Compound  Symmetry  System  Functional  Result
AgSc(SeO4)2  No. 12  -  ML-DD-r²SCANH with spin-orbit coupling  excess of the least direct gap over the band gap by DD-r2SCANH 0.09 eV
Zr4MnTe3SeS5  No. 161  -  ML-r²SCAN+rVV10  magnetisation 0.01 T
Ni6CAs2  No. 189  -  ML-DFT (r2SCAN)  bulk over shear modulus 4.0
SnZr3O6  P63/mcm  -  ML-DFT (r2SCAN)  states at the Fermi level 0.16 per eV per atom
Co6CuAl2  No. 189  -  ML-DFT (r2SCAN)  resistivity times mean free path along worst axis 13 ×10⁻¹⁶ Ω m²
Hf2Ni21B6  Fm-3m  -  ML-DFT (r2SCAN)  cohesive energy with spin-orbit coupling 5.4 eV/atom
CaSiTe3(110) surface  No. 14  from the bulk band edges  ML-hybrid DFT (HSE06)  electron affinity 3.8 eV
C16H10Br2F4N2  No. 121  -  ML-r²SCAN+rVV10  estimated least direct gap with spin-orbit coupling 3.4 eV